Ni2ZnGa in P4/mmm
functional: ML-r2SCAN
formation energy per atom: -0.32 eV/atom

Co3Ca3N5 in P-1
functional: ML-r2SCAN
estimated bandgap: 0.08 eV

AgLaO2(10-10) surface in P63/mmc
functional: ML-r2SCAN
ionisation energy: 5.01 eV

Sr3CaO4 in I4/mmm, (001) surface
functional: ML-r2SCAN
γ_surf: 0.64 J/m^2